Surrogate-model predictions

LaCoCrTe$_3$ [Cmcm, #63] was studied in ML-HSE06, where its estimated band-gap energy equals 0.00 eV.
CaTh(PO$_4$)$_2$ [Pc, #7] was studied in ML-HSE06, where its estimated band-gap energy equals 7.01 eV.
Within ML-HSE06, K$_6$BaAc$_3$Ho$_2$Np$_3$Te$_{16}$ [I-4, #82] (remark: 4f levels left out) is found to have an estimated band-gap energy of 1.86 eV.
CaSnN2 [Pca21, orthorhombic] was studied in ML-DD-RSH-CAM with spin-orbit coupling, where its estimated band-gap energy equals 2.73 eV.
C2H8B2F6LiNO [#63] was studied in ML-HSE06, where its estimated band-gap energy equals 9.08 eV.
Within ML-HSE06, Cd$_4$Be$_9$Mg$_2$Ge$_3$S$_{18}$ [P3m1, #156] is found to have an estimated band-gap energy of 1.87 eV.
Hg$_3$SnTa$_2$O$_9$ [P-1, #2] was studied in ML-HSE06, where its estimated band-gap energy equals 2.74 eV.
Within ML-HSE06, Ge(BF4)2 [C2/m] is found to have an estimated band-gap energy of 6.99 eV.
Rb$_3$Pb$_2$NpS$_6$ [C2/m, #12] was studied in ML-HSE06, where its estimated band-gap energy equals 1.28 eV.
Within ML-HSE06, BaCu(SeO3)2 [P21/c] is found to have an estimated band-gap energy of 3.79 eV.
Within ML-HSE06, La$_2$Cd$_2$AsPO$_2$ [P4/nmm, #129] is found to have an estimated band-gap energy of 1.77 eV.
Within ML-HSE06, CuAsSe$_2$ [P1, #1] is found to have an estimated band-gap energy of 0.86 eV.
NaMn$_3$Br$_8$ [Cmmm, #65] was studied in ML-HSE06, where its estimated band-gap energy equals 0.00 eV.
Within ML-HSE06, Bi$_2$ZnN$_6$ [P4$_2$/mnm, #136] is found to have an estimated band-gap energy of 0.18 eV.
Within ML-HSE06, NbTl$_3$Ga$_2$Mo$_6$O$_{16}$ [R-3m, #166] is found to have an estimated band-gap energy of 2.06 eV.
Within ML-GW (G0W0@r2SCAN), Rb$_8$LuTi$_2$F$_{19}$ [P2$_1$2$_1$2$_1$, #19] is found to have an estimated band-gap energy of 8.48 eV.
Within ML-HSE06, BaCaMnO$_4$ [C2, #5] is found to have an estimated band-gap energy of 3.11 eV.
Within ML-HSE06, LaPdAgIn [P-3m1, #164] is found to have an estimated band-gap energy of 0.00 eV.
ordered MgTe$_{0.75}$Se$_{0.25}$ [P-43m, #215] was studied in ML-HSE06, where its estimated band-gap energy equals 3.07 eV.
La2CTe [R-3m] was studied in ML-HSE06, where its estimated band-gap energy equals 0.00 eV.
K12SmIn3Sb2As6 [#206] was studied in ML-HSE06 (remark: 4f levels left out), where its estimated band-gap energy equals 1.41 eV.
Within ML-HSE06, Lu$_{15}$Bi$_{16}$CrO$_{48}$ [R3, #146] is found to have an estimated band-gap energy of 3.78 eV.
Within ML-HSE06, Rb$_2$NaScH$_6$ [Fm-3m, #225] is found to have an estimated band-gap energy of 4.05 eV.
AgZr$_{15}$O$_{32}$ [P1, #1] was studied in ML-HSE06, where its estimated band-gap energy equals 1.74 eV.
Within ML-HSE06, PbHgCs2I4 [C2/m] is found to have an estimated band-gap energy of 2.76 eV.
Ca$_2$NbMoO$_6$ [C2/m, #12] was studied in ML-HSE06, where its estimated band-gap energy equals 1.60 eV.
Cu16V3As11 [R-3m] was studied in ML-HSE06, where its estimated band-gap energy equals 0.00 eV.
RbNpSe$_3$ [Pm-3m, #221] was studied in ML-HSE06, where its estimated band-gap energy equals 0.00 eV.
InSbSe [P2$_1$3, #198] was studied in ML-G0W0 with spin-orbit coupling, where its estimated band-gap energy equals 0.87 eV.
Within ML-G0W0 with spin-orbit coupling, SiAsPtS$_2$ [Pbcn, #60] is found to have an estimated band-gap energy of 1.72 eV.
Within ML-HSE06, CsTlBr$_6$ [Cmcm, #63] is found to have an estimated band-gap energy of 1.89 eV.
AgLi$_2$ErI$_6$ [C2, #5] was studied in ML-HSE06 (remark: 4f levels left out), where its estimated band-gap energy equals 3.83 eV.